README: all listed values are machine-learned estimates of what the stated method would give and should not be cited as calculations or measurements. Some random noise has been added.

This section concerns a complex of the As-on-La substitution and the N_O substitutional defect at nearest-neighbour separation in hexagonal La2O3 (remark: all defects neutral), whose defect-defect binding energy in ML-HSE06 is 3.71 eV.
Within ML-r2SCAN+rVV10, the interfacial work of separation for the Nb(110)/PtCoO2(01-12) (delafossite structure) stack with H at 2.2 atoms per nm² between the layers (remark: this method has passed no lab check, and failed one on pairs that react) comes to 3.54 J/m2.
We consider an interface holding 1.00 ML of Mn between Bi(0001) and V-ended VB2(0001) (aluminium diboride structure) (remark: not checked against measurements), for which the ML-r2SCAN relaxed work of separation (cost per unit area of detaching the film, with the impurity on the more favourable face) is 2.4 J/m².
For Ag(111) on MgAl2O4(001) (spinel structure) with 7.7 atoms/nm² of Si between them (remark: this method failed a lab check: a work of adhesion's change between two substrates), the ML-r2SCAN+rVV10 separation energy per unit area (after relaxation, impurity kept on the side that minimizes the energy) is 0.4 J/m².
The short answer is that the ML-HSE06 neutral-pair binding energy for Re on a host lattice site paired with the H_i defect at nearest-neighbour distance in germanium is about 2.1 eV.
Estimated neutral binding energy (referenced to the two isolated neutral defects, positive if pairing is favoured) for the nearest-neighbour configuration of Mn on the Si sublattice and the C_i defect in SiC (F-43m) (ML-HSE06): 2.53 eV.
Our ML-HSE06 estimate of the binding energy (cost of moving the two defects far apart, all species neutral) for a single O vacancy and one Be atom in place of a host Sr atom on neighbouring sites in SrTiO3 (I4/mcm) is 0.4 eV.
The ML-r2SCAN data give the segregation energy for P on a host lattice site at the buried interface of LaSi (FeB type)-covered Ge(001) (remark: an idealized interface) as -1.8 eV.
Applied to a single Co interstitial at the Y3Ge5/Si(111) interface (remark: an idealized interface), ML-r2SCAN gives the segregation energy (minimum dopant energy over interface sites minus its energy within the semiconductor) as -1.6 eV.
If ML-HSE06 is used for Al substituting for Ge immediately neighbouring one Hf atom in an interstitial position in SiGe (F-43m), the resulting pair dissociation energy (energy needed to split the neutral pair into isolated neutral defects) is 1.3 eV.
Property: pair binding energy (neutral charge states, negative if unbound); system: the nearest-neighbour configuration of a single W interstitial and Te on the N sublattice in AlN (P63mc); ML-HSE06 value: 0.37 eV.
ML-r2SCAN predicts the interface segregation energy (lowest-energy interface site minus semiconductor bulk site) for the In/Ge(110) interface with B substituting for Ge (remark: an idealized interface) to be -0.3 eV.
Checked the ML-HSE06 interstitial-to-cluster binding energy for the defect in germanium made by adding a single Hf interstitial to the CV complex (remark: all defects neutral) and got 4.83 eV.
The ML-HSE06 interstitial trapping energy (energy before capture minus energy after, neutral charge states throughout) for a single Ni interstitial attached to a monovacancy with three B substituted in its first shell in Ge is 2.1 eV.
Next is Zn(0001) in contact with AlF3(11-20) (rhombohedral trifluoride structure) across an interface containing an amount of C equivalent to 0.21 ML (remark: not checked against measurements), where ML-r2SCAN puts the relaxed film-substrate work of separation at 0.19 J/m².
Our ML-HSE06 estimate of the defect binding energy (pair and separate parts all uncharged, positive means bound) for a defect pair in zinc-blende ZnSe with interstitial Nb next to P substituting for Zn is 3.54 eV.
Method: ML-HSE06; property: defect-pair binding energy (all species neutral, positive for attraction); structure: a pair of adjacent defects in silicon comprising interstitial O and a substitutional Pt atom; value: 0.5 eV.
